IrRuSrSi$_{2}$ [I-4m2] by ML-r2SCAN -> solar absorptance of an opaque sample 53 %